Bear in mind that Sr2Cd0.04Zn0.96SbP has an ML-estimated band-gap energy of 1.2 eV.

Quick answer: La4InGa0.04Sb0.96Se9 has a room-temperature ML-estimated band gap of 2.05 electronvolts.

The ML-estimated bandgap of BaMnSi2Sn4O15 is on the order of 2.66 eV.

Typical value at room temperature, ML-estimated bandgap of KSmGe2Se4: 1.36 eV